According to ML-HSE06 hybrid DFT, F_O in Sr3Sc2O6 (#139) (remark: further charges may be stable) has a (+/0) charge transition level above the VBM of 3.54 eV.
At the ML-r2SCAN with HSE06 band edges level, Br_S in IrS2 (#62) (remark: further charges may be stable) shows a (+/0) charge transition level above the VBM of 1.08 eV.